Estimates for ideal, clean interfaces

ML-predicted r²SCAN+rVV10 predicts that a film of hexagonal La10Si8O3 (10-10) on cubic zirconium nitride (100) has an ideal work of separation (W_sep) of 1.5 J/m².
ML-predicted r²SCAN+rVV10 gives a film of CsCl-type thorium monotelluride (110) on rock-salt lithium iodide (100) (remark: this method failed a lab check: work of separation) an ideal work of separation (W_sep) of 0.6 J/m².
ML-predicted r²SCAN+rVV10 predicts that P-3m1 La2O3(01-11) on R-3m RbLuS2(0001) has an ideal work of separation (W_sep) of 0.2 J/m².
ML-predicted r²SCAN+rVV10 predicts that a film of hexagonal niobium diboride (0001) on orthorhombic trinickel boride (010) has an ideal work of separation (W_sep) of 5.6 J/m².
ML-predicted r²SCAN+rVV10 gives P4/mmm NbIr(110) on Fm-3m Pb(111) an ideal work of separation (W_sep) of 2.5 J/m².
ML-predicted r²SCAN+rVV10 predicts that a film of hexagonal nickel nitride (0001) on TiSi2-type RuAl2 (001) (remark: this method failed a lab check: work of separation) has an ideal work of separation (W_sep) of 4.6 J/m².
ML-predicted r²SCAN+rVV10 predicts that a film of tantalum nitride (10-11) [P-62m] on δ-ZnCl2 (100) (remark: this method failed a lab check: work of separation) has an ideal work of separation (W_sep) of 1.2 J/m².
ML-predicted r²SCAN+rVV10 gives palladium (111)/lithium phosphate (010) (lithiophosphate structure) (remark: this method failed a lab check: a work of adhesion's change between two substrates) a separation work of 0.7 J/m².
ML-predicted r²SCAN+rVV10 gives a film of orthorhombic Bi2GeO5 (110) on anti-PbCl2-type cesium sulfide (001) an ideal work of separation (W_sep) of 1 J/m².
ML-predicted r²SCAN+rVV10 predicts that iridium (111)/yttrium disilicate (111) (thortveitite structure) (remark: this method failed a lab check: a work of adhesion's change between two substrates) has a separation work of 0.9 J/m².
ML-predicted r²SCAN+rVV10 predicts that a film of cubic tantalum nitride (100) on ε-ZnO2H2 (001) (remark: this method failed a lab check: work of separation) has an ideal work of separation (W_sep) of 1.4 J/m².
ML-predicted r²SCAN+rVV10 predicts that a film of monoclinic Ir4Si5 (10-1) on bcc niobium (110) has an ideal work of separation (W_sep) of 4.2 J/m².